Estimates, from a fitted model

# ML-estimated volume modulus [GPa]
palladium magnesium oxide (PdMgO2) 150
GeSiTe3 28
ytterbium copper silicide (Yb3Cu4Si4) 110
copper zirconium selenide (CuZrSe2) 59
Sr2BaWO6 110
calcium molybdenum oxide (CaMo2O7) 34
CoCrSb3Se3S4 39
Mo3Sb6.5Te0.5 110